crystal, space group, functional, mean electron mass [m_e]
Mn3Ce2Cl8, C2/m, ML-r2SCAN+U+rVV10, 13.6
BaRhAgH6, F-43m, ML-DFT-r2SCAN, 0.68
LiSiF5, C2/c, ML-r2SCAN+rVV10, 0.67
PdCaO3, R3c, ML-r2SCAN+U, 1.55